Machine-learning estimates, not calculations

{"compound": "HgPo(100) (Fm-3m) on top of InTe(111) (Fm-3m)", "method": "ML-predicted r2SCAN+rVV10", "work of separation [J/m²]": 0.9}
{"compound": "HfN(100) (Fm-3m) on top of Pd2Ge(10-10) (P-62m)", "method": "ML-predicted r2SCAN+rVV10", "work of separation [J/m²]": 2.68}
{"compound": "KErS2(0001) (R-3m) on top of Sm2O2S(0001) (P-3m1)", "method": "ML-predicted r2SCAN+rVV10", "work of separation [J/m²]": 0.26}
{"compound": "Li2Se(110) (Fm-3m) on top of BaSnO3(100) (Pm-3m)", "method": "ML-predicted r2SCAN+rVV10", "work of separation [J/m²]": 1.32}
{"compound": "HfSi(111)–Nb(110) interface", "method": "ML-predicted r2SCAN+rVV10", "remark": "this method has passed no lab check, and failed one on pairs that react", "work of separation [J/m²]": 3.65}
{"compound": "CoGa(110) (Pm-3m) on top of FeAs2(010) (Pnnm)", "method": "ML-predicted r2SCAN+rVV10", "remark": "this method failed a lab check: work of separation", "work of separation [J/m²]": 1.92}
{"compound": "IrO2(100)–Pb(111) interface", "method": "ML-predicted r2SCAN+rVV10", "remark": "this method has passed no lab check, and failed one on pairs that react", "work of separation [J/m²]": 1.81}
{"compound": "F-43m InSb(100) on Fm-3m NaBr(100)", "method": "ML-predicted r2SCAN+rVV10", "work of separation [J/m²]": 0.21}
{"compound": "corundum-structured Al2O3(0001)–Ru(0001) interface", "method": "ML-predicted r2SCAN+rVV10", "remark": "this method failed a lab check: a work of adhesion's change between two substrates", "work of separation [J/m²]": 1.17}
{"compound": "P63/mmc RhTe(10-10) on P4/mcc NbTe4(100)", "method": "ML-predicted r2SCAN+rVV10", "work of separation [J/m²]": 0.37}
{"compound": "CsF(100) (Fm-3m) on top of Rb2PtCl6(100) (Fm-3m)", "method": "ML-predicted r2SCAN+rVV10", "work of separation [J/m²]": 0.24}
{"compound": "K-terminated KMgF3(001)–Al(111) interface", "method": "ML-predicted r2SCAN+rVV10", "remark": "this method failed a lab check: a work of adhesion's change between two substrates", "work of separation [J/m²]": 0.31}
{"compound": "P6/mmm LaZn5(0001) on Pm-3m Fe4N(100)", "method": "ML-predicted r2SCAN+rVV10", "work of separation [J/m²]": 3.55}
{"compound": "Nb2GaC(0001) (P6_3/mmc) on top of TmTl(110) (Pm-3m)", "method": "ML-predicted r2SCAN+rVV10", "work of separation [J/m²]": 3.18}
{"compound": "ZnWO4(010)–In(101) interface", "method": "ML-predicted r2SCAN+rVV10", "remark": "this method failed a lab check: a work of adhesion's change between two substrates", "work of separation [J/m²]": 0.48}
{"compound": "ScGe(010) (Cmcm) on top of AlP(100) (F-43m)", "method": "ML-predicted r2SCAN+rVV10", "remark": "this method failed a lab check: work of separation", "work of separation [J/m²]": 1.88}